Estimated by a model fitted to DFT

ML-predicted r²SCAN+rVV10 run on Ag3Sn(021) deposited on Ti(10-10) finished: work of separation = 3.27 J/m^2
ML-predicted r²SCAN+rVV10 run on C2/m TaSb2(20-1) on P4/nmm HfSiS(001) finished: work of separation = 0.41 J/m^2
ML-predicted r²SCAN+rVV10 run on SrSn(111) deposited on Gd3NbO7(111) (remark: this method failed a lab check: work of separation) finished: work of separation = 1.13 J/m^2
ML-predicted r²SCAN+rVV10 run on C2/m NbAs2(20-1) on P63/mmc MoTe2(0001) (remark: this method failed a lab check: work of separation) finished: work of separation = 0.51 J/m^2
ML-predicted r²SCAN+rVV10 run on Mo5Si3(110) deposited on W2B(211) finished: work of separation = 4.85 J/m^2
ML-predicted r²SCAN+rVV10 run on TaB2(10-12) deposited on Y2BiO2(001) finished: work of separation = 2.72 J/m^2
ML-predicted r²SCAN+rVV10 run on Ti2AlC(0001) deposited on Hf(0001) finished: work of separation = 4.36 J/m^2
ML-predicted r²SCAN+rVV10 run on NiAl(111) deposited on SrY2O4(100) (remark: this method failed a lab check: work of separation) finished: work of separation = 1.19 J/m^2
ML-predicted r²SCAN+rVV10 run on Pa(110) deposited on tetragonal ZrO2(001) (remark: this method failed a lab check: work of separation) finished: work of separation = 2.36 J/m^2
ML-predicted r²SCAN+rVV10 run on NbRu(110) deposited on TaSe3(001) finished: work of separation = 2.24 J/m^2
ML-predicted r²SCAN+rVV10 run on BeS(110) deposited on GeAsSe(001) finished: work of separation = 0.21 J/m^2
ML-predicted r²SCAN+rVV10 run on Pm-3m VTc(100) on Fm-3m LiH(100) (remark: this method failed a lab check: work of separation) finished: work of separation = 1.47 J/m^2
ML-predicted r²SCAN+rVV10 run on BaMoO3(110) deposited on Al(100) finished: work of separation = 1.69 J/m^2
ML-predicted r²SCAN+rVV10 run on monoclinic MoO2(100) deposited on LaGaO3(110) (remark: this method failed a lab check: work of separation) finished: work of separation = 1.78 J/m^2
ML-predicted r²SCAN+rVV10 run on LuIr2(100) deposited on IrO2(100) finished: work of separation = 4.51 J/m^2
ML-predicted r²SCAN+rVV10 run on Fm-3m Au(111) on Fm-3m Pb(111) finished: work of separation = 1.73 J/m^2
ML-predicted r²SCAN+rVV10 run on Nb2Se(100) deposited on V(100) finished: work of separation = 2.93 J/m^2
ML-predicted r²SCAN+rVV10 run on PrHg(110) deposited on Ru(10-10) finished: work of separation = 3.54 J/m^2
ML-predicted r²SCAN+rVV10 run on CuS(0001) deposited on AlF3(10-11) (remark: this method failed a lab check: work of separation) finished: work of separation = 0.4 J/m^2
ML-predicted r²SCAN+rVV10 run on LaMg3(110) deposited on HfSi2(021) finished: work of separation = 2.48 J/m^2
ML-predicted r²SCAN+rVV10 run on V(110) deposited on InSb(110) (remark: this method failed a lab check: work of separation) finished: work of separation = 2.19 J/m^2
ML-predicted r²SCAN+rVV10 run on Cs2TeBr6(100) deposited on NaHoS2(10-14) finished: work of separation = 0.25 J/m^2
ML-predicted r²SCAN+rVV10 run on TaN(11-20) [P-6m2] deposited on TmAu(111) finished: work of separation = 3.21 J/m^2
ML-predicted r²SCAN+rVV10 run on interface between Cu3Au(111) and Mo-terminated MoB2(0001) (remark: this method has passed no lab check, and failed one on pairs that react) finished: work of separation = 3.82 J/m^2
ML-predicted r²SCAN+rVV10 run on F-43m InP(110) on P4/nmm LaCuOSe(100) finished: work of separation = 0.63 J/m^2
ML-predicted r²SCAN+rVV10 run on P213 RuSi(100) on F-43m CdTe(100) finished: work of separation = 1.28 J/m^2
ML-predicted r²SCAN+rVV10 run on Hf5Si3(10-10) deposited on Rb2S(110) (remark: this method failed a lab check: work of separation) finished: work of separation = 1.22 J/m^2
ML-predicted r²SCAN+rVV10 run on Cmcm ZrSi2(001) on Fm-3m NdSe(100) finished: work of separation = 1.52 J/m^2
ML-predicted r²SCAN+rVV10 run on WB(112) deposited on Mo2N(001) finished: work of separation = 4.24 J/m^2
ML-predicted r²SCAN+rVV10 run on NbRh3(111) deposited on Sm(0001) finished: work of separation = 3.7 J/m^2
ML-predicted r²SCAN+rVV10 run on TiRu(100) deposited on Ta2Ni(211) finished: work of separation = 5.1 J/m^2
ML-predicted r²SCAN+rVV10 run on RbDyS2(0001) deposited on InSiTe3(0001) finished: work of separation = 0.28 J/m^2